GaAsTe (R-3m) by ML-HSE => estimated band gap 0.29 eV
Mg3Ni3PtO8 (C2/m) by ML-HSE => estimated band gap 3.94 eV
Be14InGa8Ag7Se30S (P21/c) by ML-HSE => estimated band gap 2.50 eV
CuSi10O2Br2H8S2 (P-1) by ML-HSE => estimated band gap 2.50 eV
K2Pb2IClO12 (P312) by ML-HSE => estimated band gap 3.08 eV
Be4SbP3 (Pc) by ML-HSE => estimated band gap 0.60 eV
ScTa6Ge (Pmmm) by ML-HSE => estimated band gap 0.00 eV
CsHPO3F (P21) by ML-HSE => estimated band gap 7.14 eV
C10H20Cl6NiO8S2 (P-1) by ML-HSE => estimated band gap 4.66 eV
HgInAsSe (R3m) by ML-HSE => estimated band gap 0.15 eV
Rb3ReO5 (P-1) by ML-HSE => estimated band gap 4.20 eV
Zr2Si9Sn7Rh2O31 (P2) by an ML model of an optimally tuned hybrid with spin-orbit coupling => estimated band gap 3.74 eV
La4ZrNp2ScS8 (R3m) by ML-HSE => estimated band gap 0.00 eV
Al2Ge3N4 (P21) by ML-GW (G₀W₀@r²SCAN) => estimated band gap 2.12 eV
AgIn2Te3 (Imm2) by ML-HSE06 with spin-orbit coupling => estimated band gap 0.00 eV
Si7O4N2 (P21) by ML-HSE => estimated band gap 2.17 eV
RbTl2VSe4 (I-42m) by ML-HSE => estimated band gap 2.06 eV
CaMnAlO4 (Pnma) by ML-HSE => estimated band gap 2.84 eV
Sc3Al5O12 (R3) by ML-HSE => estimated band gap 6.27 eV
Li6Fe3Cu7Se16 (Imma) by ML-HSE => estimated band gap 0.00 eV
Sr3S2F2 (I213) by ML-G0W0 with spin-orbit coupling => estimated band gap 5.25 eV
BaSrTe2 (R-3m) by ML-HSE => estimated band gap 2.31 eV
BaCu2Bi2 (P4/nmm) by ML-HSE => estimated band gap 0.00 eV
MgIn3SnP5 (P21/c) by ML-HSE => estimated band gap 1.49 eV
BaY3F11 (Pmma) by ML-GW (G₀W₀@r²SCAN) => estimated band gap 11.17 eV
Mn2AgOF6 (Pm) by ML-HSE => estimated band gap 1.26 eV
Tl2Se2S (C2/m) by ML-HSE => estimated band gap 0.74 eV
KBaScBr6 (P-31c) by ML-HSE => estimated band gap 4.78 eV
Sr2Bi2Te5 (P-3m1) by ML-HSE => estimated band gap 1.15 eV
Sr3In4O9 (R32) by ML-GW (G₀W₀@r²SCAN) => estimated band gap 3.58 eV
Ag2CuPtO4 (P2/m) by ML-HSE => estimated band gap 1.74 eV
BaSr(SO4)2 (P-3m1) by ML-HSE => estimated band gap 7.06 eV